Machine-learning estimates, not calculations

β-Si3N4, Li at an interstitial site directly beside the La_Si substitutional defect / ML-HSE06 (remark: shallow levels aren't counted) / ε(0/-2) above the valence band maximum 5.18 eV
polar orthorhombic HfO2, nearest-neighbor pair of substitutional Se on the O sublattice and a Mg atom occupying a Hf site / estimated HSE06 (remark: shallow levels aren't counted) / position of the +4/+2 level above the VBM 1.27 eV
monoclinic ZrO2, complex of a Be_Zr substitution and a Cl_O substitution / estimated HSE06 (remark: shallow levels aren't counted) / ε(+1/-1) above the valence band maximum 1.32 eV
3C-SiC (F-43m), Cl on the C sublattice next to N substituting for C / ML-predicted HSE06 (remark: shallow levels aren't counted) / +2/+1 ionization level above the VBM 1.95 eV